BiHg4Pd (C2/m, monoclinic) by ML-r2SCAN -> ε2 at 0.75 eV excluding the intraband (Drude) term 55